Estimates, from a fitted model

ML-estimated elastic stiffness c_11 [GPa]:
NbV0.6Pt0.4InN = 274
neodymium digermanate (Nd2Ge2O7) = 207
PdSi2 = 193
Hf6Co12As2P9 = 329
cubic niobium germanide Nb3.47Ge0.53 (Pm-3n) = 280
Si4Fe3W2 = 377
rubidium lithium chromium oxide Rb3LiCr2O8 = 48.7
Ni0.91Zn0.09 = 282
MnGaCu2 = 123
Ta-W compound Ta0.77W0.23 = 314
titanium hafnium boride Ti0.5Hf0.5B1.97 = 637
Cr0.95Fe0.05 = 344
cubic CuIO3 (P2_13) = 93
CaCu2Al10 (P4/nmm) = 133
Fe-Pt compound Fe0.35Pt0.65 = 341
Ca-Pt compound CaPt3 = 240
As7S3 = 31.7
Ni-Cu-V-Pb compound Ni1.881Cu0.099V0.97Pb1.05 = 161
cubic Cd-Sn compound Cd2Sn (Fm-3m) = 65
cesium praseodymium iodide Cs3PrI6 = 22.4
Ba-Sr compound Ba0.3Sr0.7 = 17.3
cubic Mg-Ti-V compound MgTiV (Im-3m) = 126
La-Ni-Pb compound LaNiPb = 103
Te0.7Se0.3 = 31.4
hafnium zirconium fluoride HfZr2F12 = 170
gallium bismuth antimonide GaBi0.1Sb0.9 = 85
Mg0.8Ca0.2O = 288
hexagonal Mn-Ru-Sn compound Mn0.52Ru2.48Sn (P6_3/mmc) = 321
EuPd = 84
Nb0.17Mo0.83 = 417
yttrium hafnium oxide Y0.07Hf0.93O1.909 = 386
Ho-Mo compound Ho3Mo4 = 163